Properties predicted by machine learning for materials that may not exist (not first-principles results).

ordered Sb₂Se₀.₇₅S₂.₂₅ (P1̄), (011)-oriented surface, from the bulk band edges / ML-DFT-HSE06 / valence band maximum below the vacuum level: 6.08 eV
BaZr₄P₆O₂₄ (R3̄), (0001)-oriented surface, from the bulk band edges / ML-DFT-r2SCAN / valence band maximum below the vacuum level: 8.14 eV
Al₄Cs₅As₄PO₂₁ (R3), (0001)-oriented surface, from the bulk band edges / ML-DFT-HSE06 / valence band maximum below the vacuum level: 6.12 eV
BiNa₃Cl₆ (P4₂/m), (101)-oriented surface, from the bulk band edges / ML-r2SCAN+rVV10 / valence band maximum below the vacuum level: 7.05 eV
Ag₃GaZn₄YAs₃O₁₆ (Pbca), (001)-oriented surface, from the bulk band edges / ML-DFT-HSE06 / valence band maximum below the vacuum level: 7.25 eV
AlZn₂CuS₄ (I4̄2m), (101)-oriented surface, from the bulk band edges / ML-DFT-HSE06 / valence band maximum below the vacuum level: 6.34 eV
Ca3Al2O6 (I4/mmm), (110) surface, from the bulk band edges / ML-DFT-HSE06 / valence band maximum below the vacuum level: 5.84 eV
PtP₄F₁₂ (I4̄3m), (100)-oriented surface, from the bulk band edges / ML-DFT-HSE06 / valence band maximum below the vacuum level: 8.16 eV
NASICON-type RbZr₂As₃O₁₂, (011̄2)-oriented surface, from the bulk band edges / ML-DFT-r2SCAN / valence band maximum below the vacuum level: 7.97 eV
SrCd2O3 (R-3m), (0001) surface, from the bulk band edges / ML-DFT-r2SCAN / valence band maximum below the vacuum level: 5.15 eV
Sn4Te3S (R3m), (11-20) surface, from the bulk band edges / ML-DFT-HSE06 / valence band maximum below the vacuum level: 4.23 eV
Sr2TeO5 (Pna21), (010) surface, from the bulk band edges / ML-DFT-r2SCAN / valence band maximum below the vacuum level: 5.00 eV